C8H10I2 (C2/c, monoclinic) by ML-r2SCAN+rVV10 -> electron effective mass 2.05 electron masses
TiTa2Na6S10 (C2/c, monoclinic) by ML-DFT (r2SCAN) -> electron effective mass 3.3 electron masses
Rh2AcK6F15 (P2_1/c, monoclinic) by ML-r2SCAN+rVV10 -> electron effective mass 13.3 electron masses
Hf2Rb3I9 (P6_3/mmc, hexagonal) by ML-r2SCAN+rVV10 -> electron effective mass 1.82 electron masses
RhHgSBr (P3m1, trigonal) by ML-r2SCAN+rVV10 -> electron effective mass 0.41 electron masses
Y2Cl3 (yttrium sesquichloride) (C2/m, monoclinic) by ML-r2SCAN+rVV10 -> electron effective mass 1.87 electron masses
Rb2NaSbPtBr10 (C2/c) by ML-r2SCAN+rVV10 -> electron effective mass 1.76 electron masses
AuLaSrS3 (Cmcm, orthorhombic) by ML-DFT (r2SCAN) -> electron effective mass 0.56 electron masses
C4H4F3LiO6Se (P21/c) by ML-r2SCAN+rVV10 -> electron effective mass 6.4 electron masses
V2TiCa3N9 (C2, monoclinic) by ML-r2SCAN+U -> electron effective mass 2.75 electron masses
RhGdBa3O6 (R-3c, rhombohedral) by ML-DFT (r2SCAN) -> electron effective mass 4.0 electron masses
TaKFr2Te4 (I-42m, tetragonal) by ML-r2SCAN+rVV10 -> electron effective mass 0.87 electron masses
MoScO4F (C2/m, monoclinic) by ML-DFT (r2SCAN) -> electron effective mass 1.70 electron masses
TiZrCa4O8 (P2_1/m, monoclinic) by ML-r2SCAN+rVV10 -> electron effective mass 1.42 electron masses
YAgK2Cl6 (R3, rhombohedral) by ML-r2SCAN+rVV10 -> electron effective mass 0.75 electron masses
C3H12F3N (Pnma, orthorhombic) by ML-r2SCAN+rVV10 -> electron effective mass 0.88 electron masses
KPH2 (C2/c, monoclinic) by ML-DFT (r2SCAN) -> electron effective mass 0.56 electron masses
KTl3Ag4O4 (C2) by ML-r2SCAN+U, without spin-orbit coupling, over all directions -> electron effective mass 0.73 electron masses
Cu3TlCs4F15 (R3, rhombohedral) by ML-DFT (r2SCAN) -> electron effective mass 12.3 electron masses
CsBr4Cl (I4_1/amd, tetragonal) by ML-r2SCAN+rVV10 -> electron effective mass 0.74 electron masses
SiAgGeN3 (Cmc2_1, orthorhombic) by ML-DFT (r2SCAN) -> electron effective mass 0.33 electron masses
Li4K4Ge4Sb2Te8Se7 (P-1, triclinic) by ML-r2SCAN+rVV10 -> electron effective mass 0.77 electron masses
MgBi2O5 (Pbca, orthorhombic) by ML-r2SCAN, without spin-orbit coupling, over all directions -> electron effective mass 0.47 electron masses
PdAg4CdBr8 (C2/c, monoclinic) by ML-r2SCAN+rVV10 -> electron effective mass 3.4 electron masses